{"compound": "monolayer WSSe (Se side down) on Al(110)", "method": "ML-r2SCAN+rVV10 with HSE06 band edges", "remark": "this method failed a lab check", "electron barrier [eV]": 0.69}
{"compound": "monolayer PdSe2 on VS2", "method": "ML-r2SCAN+rVV10 with HSE06 band edges", "remark": "this method failed a lab check", "electron barrier [eV]": 1.64}